Machine-learning estimates, not calculations

formula & functional & remark & work of separation [J/m²] \\
\hline
P63/mmc MnAs(10-10) on Pna21 CdP2(100) & surrogate r2SCAN+rVV10 & this method failed a lab check: work of separation & 0.7 \\
HfC(001) (rock salt structure)/Pd(001) interface & surrogate r2SCAN+rVV10 & this method has passed no lab check, and failed one on pairs that react & 3.2 \\
Gd2BiO2(001) (I4/mmm) on top of SmSF(001) (P4/nmm) & surrogate r2SCAN+rVV10 & this method failed a lab check: work of separation & 2.4 \\
IrSi(011) (MnP structure)/Pb(001) interface & surrogate r2SCAN+rVV10 & this method has passed no lab check, and failed one on pairs that react & 1.5 \\
RuAl(100) (Pm-3m) on top of CsCl(100) (Pm-3m) & surrogate r2SCAN+rVV10 & this method failed a lab check: work of separation & 0.9 \\
SrHfO3(001) (Pnma) on top of BiOF(001) (P4/nmm) & surrogate r2SCAN+rVV10 & - & 1.2 \\
Cs2HgO2(110) (I4/mmm) on top of K2Te(110) (Fm-3m) & surrogate r2SCAN+rVV10 & - & 0.4 \\
Sr(0001) (P63/mmc) on top of Rh(110) (Fm-3m) & surrogate r2SCAN+rVV10 & - & 3 \\